* trigonal BaCaMg2Si2 (space group No. 164): ML-r2SCAN spectral reflectance R(λ) at 550 nm 47.7 %